Task: estimate the ML-r²SCAN result for AlGa2Ag3Ge3S12 [Cm].
Answer: mean lattice thermal conductivity with one isotope of each element at 300 K by the Boltzmann equation in r2SCAN 0.92 W/(m K)